# Output of a DFT surrogate for possibly hypothetical materials (not calculations)

ML-r2SCAN+rVV10 run on V(110) on MgCO3(10−14) (calcite structure) (remark: this method failed a lab check) finished: W_sep = 1.1 J m-2